Machine-learning estimates, not calculations

Within ML-r²SCAN+rVV10, Fm-3m NaCl(110) on Cc Cu2SnS3(010) is found to have a work of separation of 0.6 J/m². Within ML-r²SCAN+rVV10, the rhodium(001)/ditungsten carbide (101) (ζ-Fe2N type) interface (remark: this method has passed no lab check, and failed one on pairs that react) is found to have a work of separation of 5.1 J/m². a manganese arsenide (101̄0)/CuAu(001) junction was studied in ML-r²SCAN+rVV10, where its work of separation equals 2.2 J/m². a potassium chloride (100)/Ba₂HfS₄(001) junction was studied in ML-r²SCAN+rVV10, where its work of separation equals 0.3 J/m². Within ML-r²SCAN+rVV10, a copper dialuminide (110)/potassium chloride (110) junction (remark: this method failed a lab check: work of separation) is found to have a work of separation of 0.4 J/m². Within ML-r²SCAN+rVV10, a dimolybdenum nitride (001)/BaAg₅(101̄0) junction is found to have a work of separation of 1.9 J/m². Within ML-r²SCAN+rVV10, a barium hexafluorogermanate (011̄2)/calcium oxide (100) junction is found to have a work of separation of 0.5 J/m². a silver indium sulfide (101)/actinium oxybromide (001) junction was studied in ML-r²SCAN+rVV10, where its work of separation equals 0.2 J/m². Within ML-r²SCAN+rVV10, P4/mmm NbIr(110) on I-4 ZnAl2Te4(100) (remark: this method failed a lab check: work of separation) is found to have a work of separation of 1.9 J/m². Within ML-r²SCAN+rVV10, a SmSI(0001)/rubidium hexachlorotellurate (111) junction is found to have a work of separation of 0.2 J/m². Within ML-r²SCAN+rVV10, a trititanium aluminide (202̄1)/Ba₃P₂O₈(011̄5) junction (remark: this method failed a lab check: work of separation) is found to have a work of separation of 1.6 J/m². the cerium(111)/N-terminated tantalum nitride (0001) (tungsten carbide structure) interface was studied in ML-r²SCAN+rVV10 (remark: this method has passed no lab check, and failed one on pairs that react), where its work of separation equals 5.6 J/m². Fddd TiGe2(001) on Fm-3m Co2MnSn(111) was studied in ML-r²SCAN+rVV10, where its work of separation equals 3.9 J/m². Within ML-r²SCAN+rVV10, Fm-3m Al(100) on Fm-3m ZrN(100) is found to have a work of separation of 1.7 J/m². Within ML-r²SCAN+rVV10, the nickel monoaluminide (110)/beryllium oxide (101̄0) (wurtzite type) interface (remark: this method failed a lab check: a work of adhesion's change between two substrates) is found to have a work of separation of 0.7 J/m². Within ML-r²SCAN+rVV10, C2/c BiO2(100) on Pnma K2SO4(100) is found to have a work of separation of 0.7 J/m².